These calculated values have been blurred a little, so none is exact

wurtzite AlN (No. 186), Ti-Zr pair (Ti_Al–Zr_Al) / approximate HSE06 / trap level Et − Ev (2+/+): 2.75 eV
quartz (SiO2) (No. 154), Sn-Cu pair (Sn_Si–Cu_i) / approximate HSE06 (remark: the host may rearrange around Sn_Si–Cu_i(-1); the host may rearrange around Cu_i(-1)) / association energy (Fermi energy at the conduction band edge, positive means attraction): 1.29 eV
cubic ZnSe, Al-vacancy pair (Al_Zn–v_Zn) / approximate HSE06 (remark: the host may rearrange around Al_Zn–v_Zn(+1)) / trap depth Ec − Et (+/0): 1.71 eV
zinc-blende Si0.5Ge0.5 (No. 216), P-Sn pair (P_Ge–Sn_Ge), long-range-ordered alloy / approximate HSE06 (remark: P_Ge–Sn_Ge(+1) can rearrange into a lower defect; Sn_Ge(0) can rearrange into a lower defect) / association energy (P_Ge• + Sn_Ge× → (P_Ge–Sn_Ge)•, positive means attraction): -0.18 eV
ZnGaInO4 (No. 10), Zn-vacancy pair (Zn_Ga–v_In), long-range-ordered alloy / approximate HSE06 (remark: Zn_Ga–v_In(+1) can rearrange into a lower defect; the host may rearrange around Zn_Ga–v_In(+1); a lower state of Zn_Ga–v_In(+1) may be missing; Zn_Ga–v_In(0) can rearrange into a lower defect; the host may rearrange around Zn_Ga–v_In(0); Zn_Ga–v_In can rearrange into a lower defect) / trap level Et − Ev (+/0): 0.19 eV
A-La2O3, Ge-vacancy pair (Ge_La–v_La) / approximate HSE06 (remark: the host may rearrange around Ge_La–v_La(-4); Ge_La–v_La(-4) may not be converged; Ge_La–v_La can rearrange into a lower defect) / association energy (Ge_La′ + v_La′′′ → (Ge_La–v_La)′′′′, positive means attraction): 0.53 eV
4H-SiC (No. 186), B-P pair (B_C–P_Si) / approximate HSE06 / association energy (Fermi energy at the valence band edge, positive means attraction): 0.19 eV
HfZrO4 (Pc), Ga on Hf's site next to La on Zr's site, an ordered alloy / approximate HSE06 (remark: the host may rearrange around Ga_Hf–La_Zr(0)) / association energy (neutral pair from neutral constituents, positive means attraction): 1.49 eV